# A fitted model's guesses for real and hypothetical materials (not first-principles results)

When rhombohedral Au$_{4}$Ga$_{2}$In (space group R$\bar{3}$m) is calculated with ML-r²SCAN, the volume-normalised absorption cross-section of a small spherical particle in water over 400–700 nm is 10.9 μm²/μm³.

When Ba3CuNi8 (space group R3m) is calculated with ML-r²SCAN, the ħω_p (max) is 2.54 eV.

We ran ML-r²SCAN on tetragonal Ca$_{5}$Co$_{10}$Cr$_{4}$Mo$_{2}$V$_{3}$ (space group I4/mmm) and found that its B is 78 GPa.

When tetragonal Ag$_{2}$AuSb$_{3}$Sc$_{2}$Th$_{4}$ (space group P$\bar{4}$m2) is calculated with ML-r²SCAN, the reflectance at a wavelength of 550 nm is 45.1 %.

We ran ML-r²SCAN+rVV10 on monoclinic GePSnSr$_{2}$ (space group P2$_{1}$/m) and found that its wavelength of the dip in R(λ) is 534 nm.

We ran ML-r²SCAN on tetragonal Pd$_{6}$Si$_{2}$Sr (space group P4/mmm) and found that its ε″ (interband, 0.75 eV) is 44.4.

When fluorine on the oxygen site in monoclinic Al$_{2}$O$_{7}$Si$_{2}$ (space group C2/c) (under the most favorable growth conditions for the defect) is calculated with ML-r²SCAN with HSE06 band edges (remark: further charges may be stable), the formation energy at the VBM for charge state +1 is -2.93 eV.

When tetragonal Al$_{2}$CuMo (space group P4/mmm) is calculated with ML-r²SCAN, the reflectance at a wavelength of 450 nm is 43.4 %.